Machine-learning estimates, not calculations

When Ti(0001) on PbO(001) (litharge structure) is calculated with ML-r2SCAN+rVV10 (remark: this method failed a lab check: a work of adhesion's change between two substrates), the W_sep is 0.89 J/m2.

When hexagonal Mg(101̄1) on trigonal TiTe₂(0001) is calculated with ML-r2SCAN+rVV10, the W_sep is 0.86 J/m2.

We ran ML-r2SCAN+rVV10 on rhombohedral Th₃N₄(0001) on trigonal AgScSe₂(0001) and found that its W_sep is 1.17 J/m2.

When m-LaVO₄(010) on trigonal SnSe₂(0001) is calculated with ML-r2SCAN+rVV10, the W_sep is 0.24 J/m2.

When C2/m CoGe(110) on Fm-3m ZrC(100) is calculated with ML-r2SCAN+rVV10, the W_sep is 2.55 J/m2.

When cubic NaCl(100) on NaCl-type KH(100) is calculated with ML-r2SCAN+rVV10, the W_sep is 0.39 J/m2.

When tetragonal Sr₄As₂O(001) on InSe(0001) [P6₃/mmc] is calculated with ML-r2SCAN+rVV10, the W_sep is 0.45 J/m2.

We ran ML-r2SCAN+rVV10 on full-Heusler Co₂FeAl(110) on rhombohedral Sr₂NBr(101̄4) (remark: this method failed a lab check: work of separation) and found that its W_sep is 0.89 J/m2.

We ran ML-r2SCAN+rVV10 on face-centered cubic Pb(110) on tetragonal Sr₄P₂O(101) (remark: this method failed a lab check: work of separation) and found that its W_sep is 0.92 J/m2.

When orthorhombic OsP₂(010) on cubic RbI(110) is calculated with ML-r2SCAN+rVV10, the W_sep is 0.47 J/m2.

We ran ML-r2SCAN+rVV10 on Sb(0001) deposited on LiF(110) (rock salt type) (remark: this method failed a lab check: a work of adhesion's change between two substrates) and found that its W_sep is 0.23 J/m2.

When tetragonal Mo₅Ge₃(100) on HfO₂(001) [Pbca] is calculated with ML-r2SCAN+rVV10 (remark: this method failed a lab check: work of separation), the W_sep is 1.59 J/m2.

We ran ML-r2SCAN+rVV10 on Al(111) deposited on Hf-terminated SrHfO₃(101) (orthorhombic perovskite type) (remark: this method failed a lab check: a work of adhesion's change between two substrates) and found that its W_sep is 1.31 J/m2.

When P6322 Ni3N(0001) on P-31c Ti6O(0001) is calculated with ML-r2SCAN+rVV10, the W_sep is 6.29 J/m2.

We ran ML-r2SCAN+rVV10 on Al(111) deposited on KBr(001) (rock salt type) (remark: this method failed a lab check: a work of adhesion's change between two substrates) and found that its W_sep is 0.28 J/m2.

When tetragonal Ta₂B(101) on trigonal Mg₃Nb₆O₁₁(101̄0) is calculated with ML-r2SCAN+rVV10 (remark: this method failed a lab check: work of separation), the W_sep is 3.37 J/m2.